Estimates for ideal, clean interfaces

At the estimated r2SCAN+rVV10 level, a Ca(001) coating on wurtzite-type BeO(11−20) (remark: this method failed a lab check: a work of adhesion's change between two substrates) shows a W_sep of 0.52 J/m^2.
According to estimated r2SCAN+rVV10, Pm-3m FeNi3(111) on P42/nmc ZrO2(001) (remark: this method failed a lab check: work of separation) has a W_sep of 1.65 J/m^2.